Surrogate-model predictions for known or invented materials (not first-principles results):

OsLa6Cs4Br13 (P-1, #2) | ML-r²SCAN+rVV10 | bulk modulus B: 17.3 GPa
Pd6ScSi4 (P-6m2, #187) | ML-r2SCAN meta-GGA | bulk modulus B: 176 GPa